1. K2SnTeO6 in R3, O migration by the vacancy mechanism, charge: -2, path: the easiest: ML-r2SCAN on a learned potential's paths migration barrier E<sub>m</sub> 0.96 eV